Surrogate-model predictions for materials that may not exist.

With ML-r2SCAN+SOC, we obtain for CaRuSiSe5 (P2_1, no. 4) a SOC-induced valence-band spin splitting of 25.29 meV.